* B3O3N (R-3m): ML-HSE06 index of refraction 1.657
* GaVO4 (P2/c): ML-HSE06 index of refraction 2.38
* CsGa3(TeO3)2F6 (P-3m1): ML-r²SCAN+U and HSE06 index of refraction 1.656
* K2PaF7 (Cmce): ML-r2SCAN index of refraction 1.521
* KHoMo2O8 (Pbcn): ML-r2SCAN index of refraction 1.82
* Ca2TiS2O8 (Pbcm): ML-r2SCAN index of refraction 1.83
* RaTaF7 (P21/m): ML-r2SCAN index of refraction 1.538
* Cs4KF5 (I4/m): ML-HSE06 index of refraction 1.470